Estimates, from a fitted model

For each compound: ML-estimated E_g [electron volts]; ML-estimated Debye temperature [kelvin]; ML-estimated Young's modulus [gigapascals]
Ru(WO4)2 is 1.3 349 132
Ca3Ce2S6N6O9 is 3.3 323 59
Cc Ge(Hg2Te3)2 is 0.39 133 35.9
RbAg2PS4 is 3.0 214 38.3
Al0.01Cd0.99Sb0.02Te0.98 is 1.5 160 37.6
CeGeO4 is 2.9 438 175
Ag0.92Ba6Sn6.08S16 is 1.7 228 54
NdZnSn2S6 is 1.5 263 64
NaCa3Cd2O6 is 4.0 457 143
Ba3CaO12Ti4 is 3.4 451 196
Li5Eu3P3H2S14 is 2.6 283 48.8
K2HfWO6 is 3.4 476 229
La8Bi2S15 is 1.7 272 84
Hg2NiMoO6 is 2.4 243 83
Cs3In1.3Bi0.7F9 is 4.9 197 35.6
Si2Ru is 0.8 600 274